These calculated values have been blurred a little, so none is exact

Crystal & Case & Theory & Energy barrier for diffusion (excluding formation) (within the (0 0 1) plane) [eV] \\
\hline
SiC & Cl interstitial, q = +1, 4H & approximate r2SCAN & 2.13 \\